Machine-learning estimates, not calculations

germanium, P at a site normally held by Ge paired with one C atom in an interstitial position at nearest-neighbour distance by ML-HSE06 => pair binding energy (P_Ge(+1) + C_i(-1) + e⁻ → P_Ge–C_i(-1)) 1 eV
monoclinic HfO2, La_Hf-K_i complex by ML-predicted HSE06 => binding energy of the pair in charge state 0 0.39 eV